Estimated by a model fitted to DFT

1. trigonal Ti<sub>6</sub>O (0001)/tetragonal MoO<sub>2</sub> (101) interface: surrogate r²SCAN+rVV10 interface separation energy 5.14 J/m^2
2. P-4m2 AlGaAs2(100) [zincblende (110)] on Ama2 Sr2SnS4(010): surrogate r²SCAN+rVV10 interface separation energy 0.93 J/m^2
3. Al (001) deposited on La<sub>2</sub>SiO<sub>5</sub> (100) (X1 oxyorthosilicate structure): surrogate r²SCAN+rVV10 (remark: this method failed a lab check: a work of adhesion's change between two substrates) work of interfacial separation per unit area 0.92 J/m^2
4. cubic CuI (110)/monoclinic Cu<sub>2</sub>SiS<sub>3</sub> (010) interface: surrogate r²SCAN+rVV10 interface separation energy 0.22 J/m^2
5. hexagonal Be (10-10)/monoclinic CuAl (10-1) interface: surrogate r²SCAN+rVV10 interface separation energy 2.56 J/m^2
6. cubic Co<sub>2</sub>MnSi (110)/tetragonal TiAl<sub>3</sub> (112) interface: surrogate r²SCAN+rVV10 interface separation energy 3.8 J/m^2
7. cubic TiC (100)/tetragonal NbRu (101) interface: surrogate r²SCAN+rVV10 interface separation energy 3.86 J/m^2
8. R-3m CuInO2(01-12) on P-4m2 InGaAs2(100) [zincblende (110)]: surrogate r²SCAN+rVV10 interface separation energy 1.2 J/m^2
9. rhombohedral Ni<sub>3</sub>S<sub>2</sub> (10-11)/orthorhombic BaTiO<sub>3</sub> (100) interface: surrogate r²SCAN+rVV10 (remark: this method failed a lab check: work of separation) interface separation energy 1.25 J/m^2
10. tetragonal ZrSiSe (001)/cubic ThTe (110) interface: surrogate r²SCAN+rVV10 interface separation energy 1.06 J/m^2
11. cubic FeNi<sub>3</sub> (111)/rhombohedral Bi<sub>4</sub>Se<sub>3</sub> (0001) interface: surrogate r²SCAN+rVV10 interface separation energy 1.65 J/m^2
12. rhombohedral NiCl<sub>2</sub> (0001)/cubic ZnCr<sub>2</sub>O<sub>4</sub> (110) interface: surrogate r²SCAN+rVV10 interface separation energy 0.3 J/m^2
13. cubic Cu (110)/cubic MgO (100) interface: surrogate r²SCAN+rVV10 (remark: this method failed a lab check: work of separation) interface separation energy 0.83 J/m^2
14. Pm-3m Cu3Au(110) on Fm-3m YB12(110): surrogate r²SCAN+rVV10 interface separation energy 3.17 J/m^2
15. cubic Al (110)/cubic AcH<sub>2</sub> (110) interface: surrogate r²SCAN+rVV10 interface separation energy 1.05 J/m^2
16. tetragonal CuAu (101)/trigonal Sc<sub>2</sub>C (0001) interface: surrogate r²SCAN+rVV10 interface separation energy 3.37 J/m^2